Machine-learning estimates, not calculations

strontium(001) coating on Al-terminated titanium aluminum carbide 312 (0001)
functional: ML-estimated r²SCAN+rVV10
remark: this method has passed no lab check, and failed one on pairs that react
work of separation: 1.38 J/m²

CuBSe2(110)/Al2Ge2O7(100) interface
functional: ML-estimated r²SCAN+rVV10
work of separation: 0.51 J/m²

nickel nitride (0001)/molybdenum(110) interface
functional: ML-estimated r²SCAN+rVV10
work of separation: 5.36 J/m²

platinum(100)/nickel fluoride (110) interface
functional: ML-estimated r²SCAN+rVV10
remark: this method failed a lab check: work of separation
work of separation: 0.84 J/m²

zinc(0001)/gadolinium niobate (110) interface
functional: ML-estimated r²SCAN+rVV10
remark: this method failed a lab check: work of separation
work of separation: 0.6 J/m²

SrPd5(11-21)/LiPb(10-11) interface
functional: ML-estimated r²SCAN+rVV10
work of separation: 2.22 J/m²

trititanium aluminide (10-10)/zinc hexafluorostannate (11-20) interface
functional: ML-estimated r²SCAN+rVV10
remark: this method failed a lab check: work of separation
work of separation: 3.86 J/m²

vanadium(110)/lanthanum stannate (100) interface
functional: ML-estimated r²SCAN+rVV10
remark: this method failed a lab check: work of separation
work of separation: 3.71 J/m²

scandium monosilicide (010)/BaPd(111) interface
functional: ML-estimated r²SCAN+rVV10
work of separation: 1.53 J/m²

platinum silicide (100)/thallium(I) oxide (0001) interface
functional: ML-estimated r²SCAN+rVV10
remark: this method failed a lab check: work of separation
work of separation: 1.08 J/m²

Pd2B(010)/dimolybdenum carbide (111) interface
functional: ML-estimated r²SCAN+rVV10
work of separation: 3.57 J/m²

TaIr3(111)/tin selenide (100) (Pnma) interface
functional: ML-estimated r²SCAN+rVV10
remark: this method failed a lab check: work of separation
work of separation: 1.77 J/m²

titanium digermanide (010)/aluminum arsenate (0001) interface
functional: ML-estimated r²SCAN+rVV10
remark: this method failed a lab check: work of separation
work of separation: 1.09 J/m²

C2/m TiO(201) on Fm-3m Ag(110)
functional: ML-estimated r²SCAN+rVV10
work of separation: 1.84 J/m²

silver(110)/AgScSe2(10-10) interface
functional: ML-estimated r²SCAN+rVV10
remark: this method failed a lab check: work of separation
work of separation: 1.01 J/m²

Fddd TiGe2(010) on R-3m Sb2Te2Se(0001)
functional: ML-estimated r²SCAN+rVV10
remark: this method failed a lab check: work of separation
work of separation: 0.46 J/m²